| crystal | symmetry | case | functional | remark | result |
|---|---|---|---|---|---|
| Co7Y3Si2 | R-3m, rhombohedral | - | ML-DFT (r2SCAN) | - | resistivity at 300 K 70 μΩ cm |
| WRh7Fe9In9 | Aea2, orthorhombic | - | ML-DFT (r2SCAN) | - | resistivity at 300 K 60 μΩ cm |
| ordered K0.25Rb0.25Li0.5F2 | C2/m, monoclinic | - | ML-DFT (r2SCAN) | - | electronic permittivity by r2SCAN 2.27 |
| SiO2(101) (P41212)/PdSb2(111) (Pa-3) | - | - | ML-r2SCAN+rVV10 | this method failed a lab check | work of separation 1.62 J/m² |
| Ga4AlLu3Se3S9 | P-1, triclinic | - | ML-hybrid DFT (HSE06) | - | electronic permittivity 5.33 |
| Li2PtSn | F-43m | (110) surface | ML-DFT (r2SCAN) | - | work function 4.02 eV |
| amorphous Al51Te43La6 oxynitride with 40% N | - | - | an ML model of a learned potential | - | density 4.32 g/cm³ |
| Mn3NbP6O24 | R3, rhombohedral | - | ML-r2SCAN+U | without LO-TO splitting | highest zone-center phonon frequency 1157 cm⁻¹ |
| Pd5RhSc4 | C2/m, monoclinic | - | ML-DFT (r2SCAN) | - | estimated band gap 0.00 eV |
| 4H-SiC(0001)/ScIn3 interface | - | - | ML-r2SCAN with HSE06 band edges | this method failed a lab check | electron barrier 1.23 eV |
| Cu9Al27As18TeSe17 | Pmm2 | - | ML-DFT (r2SCAN) | - | estimated band gap 1.20 eV |
| GaNi2Sc7 | Cmc21, orthorhombic | - | ML-DFT-PBEsol | - | resistivity at 300 K 217 μΩ cm |